Rough figures, taken from calculations and perturbed at random.

Estimated binding energy Eb (positive = bound) for Fermi level at the host's own trapped hole's level for a F–Si defect pair (F_i–Si_Hf) in m-HfO2 (remark: Si_Hf–F_i(+2) can rearrange into a lower defect; Si_Hf–F_i can rearrange into a lower defect; the host may rearrange around Si_Hf–F_i(+2); F_i(+1) can rearrange into a lower defect; F_i can rearrange into a lower defect) (approximate HSE06): 0.5 eV.
In approximate HSE06, the binding energy Eb (positive = bound) for Sc_Si (q = -1) + C_i (q = +2) -> (Sc_Si-C_i) (q = +1) associated with a C–Sc defect pair (C_i–Sc_Si) in 4H-SiC is 1.6 eV.
Here the binding energy Eb (positive = bound) for EF at the CBM for a vacancy–Te defect pair (Vac_As–Te_As) in B3 AlAs (remark: the host may rearrange around Te_As–v_As(-1); Te_As–v_As can rearrange into a lower defect) is given by approximate HSE06 as 0.91 eV.
Note on a tin divacancy (Vac_Sn–Vac_Sn) in α-SnO (P4/nmm) (remark: the host may rearrange around v_Sn–v_Sn(-2)): binding energy Eb (positive = bound) for EF at midgap with approximate HSE06 is about -0.16 eV.
